Output of a DFT surrogate for real and hypothetical materials.

an ML model of a dielectric-dependent hybrid + spin-orbit coupling run on PbTiO3/LaAl0.25Sc0.75O3 heterojunction, coherently strained to (001)-oriented Y0.5Bi0.5LuO3 (remark: this method failed a lab check) finished: electron barrier from the first layer into the second layer = 2.8 eV